Learned estimates of DFT results for known or invented materials.

Within ML-DFT (r2SCAN), Sc3Zr3NiTe2 (P-62m) is found to have a R(450 nm) of 44.9 %.